According to ML-r2SCAN, tetragonal Ca1 Pt4 Rh4 in I4/m has a reflectance (650 nm) of 72.6 %.
According to ML-r2SCAN, tetragonal Ag1 Cu2 Fe2 In2 Pt1 in P-4m2 has a reflectance (650 nm) of 59.2 %.
At the ML-r2SCAN level, monoclinic C6 Nb1 Ta5 in C2/m shows a reflectance (650 nm) of 71.2 %.
According to ML-r2SCAN, Ru7Si8 in P3m1 has a reflectance (650 nm) of 43.3 %.
According to ML-r2SCAN, La3Cu11 in Immm has a reflectance (650 nm) of 62.0 %.
At the ML-r2SCAN level, tetragonal Ag1 Cu8 Ga2 Pd1 in I4/mmm shows a reflectance (650 nm) of 77.4 %.
At the ML-r2SCAN+rVV10 level, orthorhombic As1 Ba1 Zn1 in Pnma shows a reflectance (650 nm) of 32.6 %.
According to ML-r2SCAN, orthorhombic B6 Ni1 Y2 in Pbam has a reflectance (650 nm) of 43.3 %.
At the ML-r2SCAN level, hexagonal Ir3 Y5 in P63/mcm shows a reflectance (650 nm) of 56.7 %.
According to ML-r2SCAN, hexagonal B6 Sc1 Ta2 in P6/mmm has a reflectance (650 nm) of 53.9 %.
At the ML-r2SCAN level, trigonal Cu2 Y3 Zn1 in P-3m1 shows a reflectance (650 nm) of 46.5 %.
According to ML-r2SCAN+rVV10, monoclinic Ga5 Ge2 Sb2 in C2/m has a reflectance (650 nm) of 55.9 %.
At the ML-r2SCAN+rVV10 level, Sr3SnO2 in Immm shows a reflectance (650 nm) of 37.4 %.
At the ML-r2SCAN level, hexagonal Ir1 Li2 Rh1 Zn4 in P-6m2 shows a reflectance (650 nm) of 60.6 %.
According to ML-r2SCAN, rhombohedral Al3 Rh1 in R-3m has a reflectance (650 nm) of 47.4 %.
At the ML-r2SCAN level, hexagonal Ag2 Ca2 P1 Sb1 in P-6m2 shows a reflectance (650 nm) of 44.4 %.